Predictions of a model fitted to DFT for known or invented materials:

At the ML-DFT (r2SCAN) level, the lithium zinc indium sulfide LiZnInS$_3$ (C2/c) shows a m$_h$ of 1.04 m0.
According to ML-DFT (r2SCAN), Li4PtZrO6 (C2) has a m$_h$ of 3.3 m0.
At the ML-DFT (r2SCAN) level, BKS$_3$ (P2$_1$/c) shows a m$_h$ of 1.93 m0.
According to ML-DFT (r2SCAN), MgO$_{12}$S$_3$Sn (R3c) has a m$_h$ of 9.5 m0.
According to ML-DFT (r2SCAN), BiO$_8$PRb$_2$W (Ibca) has a m$_h$ of 2.54 m0.
According to ML-r²SCAN+rVV10, the K-Cs-Al-Bi compound K$_2$CsAlBi$_2$ (Ibam) has a m$_h$ of 1.12 m0.
At the ML-DFT (r2SCAN) level, Cs3InCr2S6 (C2/m) shows a m$_h$ of 3.4 m0.
According to ML-DFT (r2SCAN), AlMgNaTe$_4$Zn (I-4) has a m$_h$ of 0.88 m0.